Surrogate-model predictions

| crystal | theory | remark | work of separation [J/m²] |
|---|---|---|---|
| Fm-3m TiN(100) on P63/mmc Ta4AlC3(0001) | ML-r²SCAN+rVV10 | - | 2.8 |
| Ca$_4$Bi$_2$O(001) [I4/mmm]/Ba$_3$P$_{14}$(010) [P2$_1$/c] interface | ML-r²SCAN+rVV10 | - | 0.4 |
| Ni$_3$B(011) [Pnma]/Ni$_2$Ge(001) [Pnma] interface | ML-r²SCAN+rVV10 | - | 5 |
| Fe(110) deposited on YAlO$_3$(001) (orthorhombic perovskite structure) | ML-r²SCAN+rVV10 | this method failed a lab check: a work of adhesion's change between two substrates | 1.8 |
| HoTe(100) [Fm-3m]/YB$_{12}$(100) [Fm-3m] interface | ML-r²SCAN+rVV10 | - | 1.7 |
| Cu$_2$SnTe$_3$(121) [Imm2]/BaPd(010) [Cmcm] interface | ML-r²SCAN+rVV10 | - | 1.6 |
| Pmmn CuTe(001) on P-3m1 SrMg2Sb2(0001) | ML-r²SCAN+rVV10 | this method failed a lab check: work of separation | 0.4 |
| CdF$_2$(110) [Fm-3m]/BaTiO$_3$(100) [P4mm] interface | ML-r²SCAN+rVV10 | - | 1.6 |
| MgAu(111) [Pm-3m]/Bi$_2$In$_4$S$_9$(100) [P2$_1$/m] interface | ML-r²SCAN+rVV10 | this method failed a lab check: work of separation | 0.8 |
| PtSn$_2$(111) [Fm-3m]/Be(0001) [P6$_3$/mmc] interface | ML-r²SCAN+rVV10 | - | 1.3 |
| CuCl(111)A [F-43m]/BaSe$_3$(100) [P-42$_1$m] interface | ML-r²SCAN+rVV10 | - | 1 |
| LaSn$_3$(110) [Pm-3m]/HfIr$_3$(111) [Pm-3m] interface | ML-r²SCAN+rVV10 | - | 3 |
| Ni$_2$Ge(101) [Pnma]/PtIn$_2$(111) [Fm-3m] interface | ML-r²SCAN+rVV10 | - | 2 |
| RbH(100) [Fm-3m]/ZnRh$_2$O$_4$(100) [Fd-3m] interface | ML-r²SCAN+rVV10 | - | 1.9 |
| Ca(001) on SiO2(100) (rutile structure) | ML-r²SCAN+rVV10 | this method failed a lab check: a work of adhesion's change between two substrates | 0.9 |
| V(110) [Im-3m]/BaMg$_2$Bi$_2$(10-11) [P-3m1] interface | ML-r²SCAN+rVV10 | this method failed a lab check: work of separation | 1.6 |
| Tl(0001) on InTaO4(−111) (wolframite structure) | ML-r²SCAN+rVV10 | this method failed a lab check: a work of adhesion's change between two substrates | 0.6 |
| I4/m Ga2Te5(100) on R-3m RbLuSe2(0001) | ML-r²SCAN+rVV10 | - | 0.3 |
| Co$_2$Si(001) [Pnma]/NiAl(110) [Pm-3m] interface | ML-r²SCAN+rVV10 | - | 3.4 |
| ZrSiS(001) [P4/nmm]/Y$_2$C$_3$(100) [I-43d] interface | ML-r²SCAN+rVV10 | - | 1.5 |
| FeSn(0001) [P6/mmm]/SrIn$_2$P$_2$(0001) [P6$_3$/mmc] interface | ML-r²SCAN+rVV10 | this method failed a lab check: work of separation | 2 |
| Pd$_5$B$_2$(100) [C2/c]/CuAu$_3$(111) [Pm-3m] interface | ML-r²SCAN+rVV10 | - | 2.9 |
| Fm-3m LiI(110) on P42/mnm GeO2(110) | ML-r²SCAN+rVV10 | - | 0.9 |
| ZnCr$_2$O$_4$(100) [Fd-3m]/MgRh$_2$O$_4$(100) [Fd-3m] interface | ML-r²SCAN+rVV10 | - | 5.2 |
| NdPdBi(110) [F-43m]/Si$_3$Ge(112) [P-4m2] [diamond structure (110)] interface | ML-r²SCAN+rVV10 | - | 1.9 |
| Im-3m Mo(110) on Fd-3m ZrMo2(100) | ML-r²SCAN+rVV10 | - | 5 |
| Cr$_2$AlC(0001) [P6$_3$/mmc]/B(10-11) [R-3m] interface | ML-r²SCAN+rVV10 | this method failed a lab check: work of separation | 4.9 |
| Rb$_2$Te(110) [Fm-3m]/InAs(100) [F-43m] interface | ML-r²SCAN+rVV10 | - | 0.5 |
| ZnO$_2$H$_2$(001) [P2$_1$2$_1$2$_1$]/CdP$_2$(010) [Pna2$_1$] interface | ML-r²SCAN+rVV10 | - | 0.6 |
| NbP(101) [I4$_1$md]/CuSe$_2$(101) [Pnnm] interface | ML-r²SCAN+rVV10 | - | 2.4 |
| HfO$_2$(101) [P4$_2$/nmc]/BaCO$_3$(001) [Pnma] interface | ML-r²SCAN+rVV10 | - | 0.4 |
| CsCl(110) [Pm-3m]/SrMg$_2$Bi$_2$(0001) [P-3m1] interface | ML-r²SCAN+rVV10 | - | 0.5 |